Predictions of a model fitted to DFT:

Crystal  Symmetry  System  Method  Result
KAgSe4  P2_12_12_1  (0 0 1) surface  ML-r²SCAN+rVV10  valence band maximum below the vacuum level 4.50 eV
ordered W0.125Mo0.875O3  R3  -  ML-r²SCAN+U and HSE06  ion-clamped dielectric constant 4.88